ML-r2SCAN+rVV10 gives the (101) surface of AlPO4 [P21/m] (from the bulk band edges) an ionisation energy of 9.1 eV. ML-HSE06 hybrid DFT gives substitutional Pa on the Ca site (Pa_Ca) in La2Ca2Cs3Te5As3 [F-43m, No. 216] (remark: further charges may be stable) a donor level (0/+1) above E_v of 1.2 eV. ML-r2SCAN+rVV10 gives Sr3LaGaPt4 [C2/m] a formation energy per atom of -0.9 eV per atom. ML-r2SCAN meta-GGA predicts that Zr/Nb-doped HfO2 glass (11 cation % Zr and 10 cation % Nb) (remark: a learned potential made the glass) has a static dielectric constant ε_0 of 20. an ML model of a learned potential predicts that gallium-silicon-selenium glass (13 at.% Ga, 28 at.% Si and 59 at.% Se) has a mass density ρ_m of 3.5 g/cm^3. ML-r2SCAN, quasi-harmonic to first order predicts that SnRh2As [P4/n, No. 85] has an α_V/3 at 300 K (r2SCAN) of 10 ppm/°C. ML-r2SCAN meta-GGA gives a (010) slab of Nb2LaN3 [Immm, No. 71] a work function of 2.6 eV. ML-GW (G0W0 from r2SCAN) gives La2SeS2 [Iba2, No. 45] an estimated VBM–CBM gap of 3.0 eV. ML-r2SCAN meta-GGA predicts that a (100) slab of Y6TeSe3 [P2_1/m, No. 11] has a work function of 3.2 eV. ML-HSE06 with spin–orbit coupling predicts that the InAsSb (Sb content 18.75%)–InGaSb (In content 18.75%) heterointerface, pseudomorphic on InP0.6875Sb0.3125(001) (remark: this method failed a lab check) has a conduction band offset ΔE_c (positive if lower in InAs0.8125Sb0.1875) of 0.8 eV. ML-r2SCANh predicts that Sn3BaS4 [R3, No. 146] has an estimated VBM–CBM gap of 2.2 eV. ML-r2SCAN meta-GGA predicts that a (1-11) slab of Y31AgSe32S16 [P-1, No. 2] has a γ_surf of 0.6 J/m². ML-r2SCAN meta-GGA gives a-ZrO2 with a crystalline AlC overlayer (remark: a learned potential made the glass) an unrelaxed work of adhesion of 3.3 J/m². ML-r2SCAN+rVV10 with HSE06 band edges gives F-43m AlSb(110) on P42/mnm GeO2(100) a valence band offset ΔE_v (positive if lower in GeO2) of 3.4 eV. ML-r2SCAN+rVV10 with HSE06 band edges predicts that I-42d MgGeP2(001) on Fddd RuAl2(001) has a valence band offset ΔE_v (positive if lower in RuAl2) of -0.9 eV. ML-r2SCAN meta-GGA predicts that a (023) slab of GaHf4C2 [Cmcm, No. 63] has a work function of 3.6 eV. ML-r2SCAN+rVV10 with HSE06 band edges predicts that YPd3(110)/AlInP2(100) [zincblende (110)] (remark: this method failed a lab check) has an electron Schottky barrier of 1.2 eV. ML-r2SCAN+rVV10 with HSE06 band edges gives Pt(111) on a LiCl(001) (rock salt structure) substrate an electron Schottky barrier of 4.8 eV. ML-r2SCAN with HSE06 band edges predicts that Mg vacancy in Mg16TaNb31O96 [P1] (in the growth that favours it most) (remark: further charges may be stable) has an E_form (E_F at midgap) of 2.0 eV. ML-r2SCAN meta-GGA predicts that a (2-11) slab of GaAl2ScCa2O8 [P-1, No. 2] has an ionisation energy of 6.0 eV. ML-r2SCAN meta-GGA predicts that Ti2CaP12O35 [C2/m, No. 12] has an estimated VBM–CBM gap of 2.7 eV. ML-r2SCAN+rVV10 predicts that V3Ge(100) with a NbC(100) overlayer (remark: this method failed a lab check) has a work per unit area to separate the interface into two free surfaces of 3.2 J/m². ML-r2SCAN meta-GGA predicts that the (0001) surface of K3LaO3 [P-31m] has an ionisation energy of 1.5 eV. ML-r2SCAN meta-GGA gives a (100) slab of Hf3ScBaN5 [C2/m, No. 12] a γ_surf of 0.6 J/m².